Machine-learning estimates for real and hypothetical materials (not simulated directly):

- ScCu<sub>9</sub>Sn<sub>2</sub> [R-3m]: ML-DFT (r2SCAN) current spin polarization 1 %
- La<sub>4</sub>Nd<sub>6</sub>Al<sub>2</sub>IrRh<sub>3</sub> [P2]: ML-DFT (r2SCAN) (remark: 4f moments left out) current spin polarization -1 %
- Ag4CuF5 [I4/m]: ML-DFT (r2SCAN) current spin polarization -77 %
- K<sub>3</sub>LiCr<sub>2</sub>F<sub>9</sub> [P-3m1]: ML-DFT (r2SCAN) current spin polarization 100 %
- Rh<sub>2</sub>Ru [Immm]: ML-DFT (r2SCAN) current spin polarization -9 %
- RuNi12Pd3 [P4/mmm]: ML-DFT (r2SCAN) current spin polarization 44 %
- Sr<sub>8</sub>La<sub>9</sub>In<sub>4</sub>Os<sub>2</sub>Pt<sub>24</sub> [Imm2]: ML-DFT (r2SCAN) current spin polarization 0 %
- Ca<sub>3</sub>Eu<sub>2</sub>Y<sub>3</sub>Pt<sub>30</sub> [P4<sub>2</sub>/mmc]: ML-DFT (r2SCAN) current spin polarization -9 %
- In<sub>2</sub>FeNi<sub>2</sub>PtRh<sub>2</sub> [Pmmm]: ML-DFT (r2SCAN) current spin polarization 56 %
- Mn4CAs2 [Pbam]: ML-DFT (r2SCAN) current spin polarization 21 %
- Ni6RhPt [P4/mmm]: ML-DFT (r2SCAN) current spin polarization 39 %
- C<sub>2</sub>CoHf<sub>3</sub>Te<sub>8</sub> [R-3m]: ML-DFT (r2SCAN) current spin polarization 18 %
- Fe<sub>6</sub>CuIr<sub>2</sub> [P4mm]: ML-DFT (r2SCAN) current spin polarization 62 %
- KLi3Eu2Sc9Cl30 [I4/m]: ML-r2SCAN+rVV10 current spin polarization 95 %
- ThUS<sub>3</sub> [Pnma]: ML-DFT (r2SCAN) current spin polarization 37 %
- Tb<sub>2</sub>IrZn [P2<sub>1</sub>/m]: ML-DFT (r2SCAN) (remark: 4f moments left out) current spin polarization 1 %
- Mn<sub>2</sub>Cr<sub>6</sub>Mo<sub>11</sub>Au<sub>9</sub> [P3m1]: ML-DFT (r2SCAN) current spin polarization 0 %
- V<sub>4</sub>AlO<sub>2</sub>Sb [R-3]: ML-DFT (r2SCAN) current spin polarization 0 %
- MnPt<sub>5</sub>Zn<sub>2</sub> [I4/mmm]: ML-DFT (r2SCAN) current spin polarization 22 %
- ScIr<sub>2</sub>Ni<sub>4</sub> [I4/mmm]: ML-DFT (r2SCAN) current spin polarization 8 %
- CrTa<sub>2</sub>SeS<sub>5</sub> [Cm]: ML-r2SCAN+rVV10 current spin polarization -5 %
- Fe<sub>8</sub>Co<sub>3</sub>Si<sub>14</sub>O<sub>3</sub> [Pm]: ML-DFT (r2SCAN) current spin polarization 6 %
- Sc6RuGe2 [Cmmm]: ML-DFT (r2SCAN) current spin polarization 8 %
- Yb<sub>4</sub>Ga<sub>2</sub>FeMo<sub>3</sub>C<sub>4</sub> [I4/mmm]: ML-DFT (r2SCAN) current spin polarization 18 %